Machine-learning estimates, not calculations

surrogate r²SCAN+rVV10 gives Bi₂O₃(010) [P2₁/c] on a CuGaS₂(101) [I4̄2d] substrate a separation work of 0.4 J m-2.
surrogate r²SCAN+rVV10 gives Bi₂TeO₆(110) [Cmce] on a NiCl₂(0001) [R3̄m] substrate a separation work of 0.26 J m-2.
surrogate r²SCAN+rVV10 predicts that HfSi₂(010) [Cmcm] on a Nb₅B₆(010) [Cmmm] substrate has a separation work of 4.45 J m-2.
surrogate r²SCAN+rVV10 predicts that SrGa₄(103) [I4/mmm] on a K₂UO₄(001) [I4/mmm] substrate (remark: this method failed a lab check: work of separation) has a separation work of 0.52 J m-2.
surrogate r²SCAN+rVV10 predicts that the interface between Ru(0001) and MgAl₂O₄(001) (spinel structure) (remark: this method failed a lab check: a work of adhesion's change between two substrates) has an ideal work of separation (W_sep) of 1.02 J m-2.
surrogate r²SCAN+rVV10 gives Fe(110) [Im3̄m] on a Li₂O(111) [Fm3̄m] substrate (remark: this method failed a lab check: work of separation) a separation work of 0.58 J m-2.
surrogate r²SCAN+rVV10 predicts that IrO₂(100) [P4₂/mnm] on a Ga₂Se₃(010) [Cc] substrate (remark: this method failed a lab check: work of separation) has a separation work of 1.3 J m-2.
surrogate r²SCAN+rVV10 gives Cu(110) [Fm3̄m] on a Ti₂N(110) [P4₂/mnm] substrate a separation work of 4 J m-2.